amorphous Mg<sub>53.7</sub>O<sub>31.5</sub>N<sub>14.8</sub>; ML-r²SCAN (remark: a learned potential made the glass); energy of formation: -1.94 eV/atom
amorphous Si49Y25Al26 oxynitride with 36% N; ML-r²SCAN (remark: a learned potential made the glass); energy of formation: -2.48 eV/atom